Estimated by a model fitted to DFT

* polar orthorhombic HfO2, 1NN complex of interstitial O with Be at a site normally held by Hf: ML-HSE06 defect-pair binding energy for Be_Hf(0) + O_i(0) → Be_Hf–O_i(0) 1.97 eV
* 4H-SiC, P substituting for Si paired with Zn at a C site: surrogate HSE06 charge-conserving binding energy for P_Si(+1) + Zn_C(-2) → P_Si–Zn_C(-1) 1.85 eV
* baddeleyite (ZrO2), Mo at a Zr site paired with interstitial C: ML-HSE06 binding energy of the pair in charge state +4 0.25 eV
* quartz (SiO2) (space group P3221), nearest-neighbour pair of Na occupying one Si site and a single Hf atom replacing Si: ML-HSE06 (remark: shallow levels aren't counted) thermodynamic -1/-2 level above the valence band 3.97 eV
* β-Si3N4, P_Si-Re_Si complex: ML-predicted HSE06 (remark: shallow levels aren't counted) transition level above valence band (-3/-4) 5.52 eV
* diamond, interstitial Mn atom in charge state +3: ML-estimated HSE06 activation energy for migration 2.4 eV
* quartz-type GeO2, Cd on Ge's site next to P on O's site: ML-HSE06 energy released by the reaction Cd_Ge(-2) + P_O(-1) → Cd_Ge–P_O(-3) -0.76 eV
* θ-Al2O3, complex of a beryllium atom occupying an aluminum site and a hydrogen atom at an interstitial site: estimated HSE06 (remark: shallow levels aren't counted) 0/-2 thermodynamic level (from VBM) 5.22 eV
* diamond cubic Si, H_Si substitution beside an Ag_Si substitution: estimated HSE06 (remark: shallow levels aren't counted) thermodynamic charge transition level (0/-1) from the valence band 0.44 eV
* Y3Al5O12, diffusing Sn interstitials with charge +4, garnet: estimated r2SCAN energy barrier for diffusion (excluding formation) 1.64 eV
* HfZrO4 (space group Pc), Li replacing a Hf atom next to Sc replacing a Hf atom, an ordered alloy: ML-predicted HSE06 (remark: shallow levels aren't counted) ε(0/-1) referenced to the valence band edge 1.16 eV
* wurtzite GaN, interstitial N beside an extra, interstitial Be atom: ML-estimated HSE06 energy released by the reaction Be_i(+2) + N_i(0) → Be_i–N_i(+2) 1.01 eV
* hexagonal La2O3, nearest-neighbour configuration of a single Mg atom replacing La and the Sn_La substitutional defect: surrogate HSE06 pair binding energy at total charge +2 0.43 eV
* MgO (space group Fm-3m), Cd on Mg's site next to Sc on Mg's site: ML-HSE06 pair binding energy at total charge -1 0.51 eV
* bixbyite In2O3, As_O-H_i complex: ML-predicted HSE06 binding energy (positive if they attract) (As_O(-1) + H_i(+1) → As_O–H_i(0)) 0.85 eV
* zinc-blende CdTe, S_Te-V_Te pair carrying total charge -2: surrogate HSE06 activation energy for migration 2.06 eV